# A fitted model's guesses for real and hypothetical materials

monoclinic AgCl6IrKRb (Pc, no. 7) by ML-r2SCAN+rVV10 => predicted fundamental gap including spin–orbit effects 1.70 eV
tetragonal AtCl5Fr2Nb (I4mm, no. 107) by ML-r2SCAN+rVV10 => predicted fundamental gap including spin–orbit effects 0.27 eV
LiVO3·H2O (P1) by ML-PBE0 => predicted fundamental gap including spin–orbit effects 6.02 eV
orthorhombic Be2Se4Si (Pnma, no. 62) by ML-hybrid DFT (HSE06) => predicted fundamental gap including spin–orbit effects 2.87 eV
MgBe2S3 (C2/m) by ML-HSEsol => predicted fundamental gap including spin–orbit effects 3.89 eV
orthorhombic Cu7HfIr9Sb5 (Pmmm, no. 47) by ML-DFT (r2SCAN) => predicted fundamental gap including spin–orbit effects 0.00 eV
tetragonal CaMgNi3PdSi4 (P-4m2, no. 115) by ML-DFT (r2SCAN) => predicted fundamental gap including spin–orbit effects 0.00 eV
tetragonal AgKO4S (I-4, no. 82) by ML-hybrid DFT (HSE06) => predicted fundamental gap including spin–orbit effects 4.41 eV
PuHfSi2Se2S6 (Pmn21) by ML-hybrid DFT (HSE06) => predicted fundamental gap including spin–orbit effects 1.25 eV
tetragonal C6Ca2Ge7Si (P4/mmm, no. 123) by ML-r2SCAN+rVV10 => predicted fundamental gap including spin–orbit effects 0.04 eV
orthorhombic Hg4Se3Te (Pmn2_1, no. 31) by ML-DFT (r2SCAN) => predicted fundamental gap including spin–orbit effects 0.00 eV
rhombohedral Bi3NpS8Tl3 (R-3m, no. 166) by ML-hybrid DFT (HSE06) => predicted fundamental gap including spin–orbit effects 0.81 eV